| compound | symmetry | system | method | remark | result |
|---|---|---|---|---|---|
| KNbTeO6 | P4_122, no. 91 | (210)-oriented surface | ML-r2SCAN meta-GGA | - | ionization potential 5.83 eV |
| Ta9V7Ga8Rh2 | Pnma, no. 62 | - | ML-r2SCAN meta-GGA | - | formation energy -0.36 eV/atom |
| AlGa3GePd2Pt3 | R3, no. 146 | - | ML-r2SCAN meta-GGA | - | plasma frequency 4.08 eV |
| SiNb3S6 | P6_3/mcm, no. 193 | Si–Nb antisite pair, charge: 0 | ML-r2SCAN meta-GGA | - | energy to exchange two nearby atoms 2.86 eV |
| Tl3Sn on amorphous Al2O3 with 4.5 O/nm² between them | - | - | ML-r2SCAN meta-GGA | a learned potential made the glass | unrelaxed work of separation 2.04 J/m² |
| ZnGa3Cu2W3 | C2, no. 5 | - | ML-r2SCAN meta-GGA | - | plasma frequency 3.06 eV |
| H4C3NO2 | P21/c | - | ML-HSE06 hybrid DFT | - | estimated band gap 3.87 eV |
| Sc2Hf2Sn | C2/m | - | ML-HSE06 hybrid DFT | - | estimated band gap 0.00 eV |
| TiTaW4 | Cmmm, no. 65 | - | ML-r2SCAN meta-GGA | - | bulk modulus 262 GPa |
| YOF | P4/nmm, no. 129 | F vacancy | ML-DD-RSH-CAM | further charges may be stable | transition level above valence band (0/-1) 6.71 eV |
| Zr6CrSn2 | P-62m, no. 189 | - | ML-r2SCAN meta-GGA | - | plasma frequency 2.20 eV |
| Na3TlFe2O6 | P2_1/c, no. 14 | - | ML-r²SCAN+U | - | electron effective mass 0.54 m_e |
| Sc5Ta14Al3Fe7Ir7 | Cmmm | - | ML-r2SCAN meta-GGA | - | shear modulus 96 GPa |
| Ni(001) on Hf-ended HfB2(0001) (aluminium diboride structure) | - | - | ML-r²SCAN+rVV10 | this method failed a lab check | work of separation 5.51 J/m² |
| TlInO2 | R-3m, no. 166 | - | ML-HSE06 hybrid DFT | - | estimated band gap 1.16 eV |
| amorphous Ti81Zr19 oxide | - | - | ML-r2SCAN meta-GGA | a learned potential made the glass | static dielectric constant 30.4 |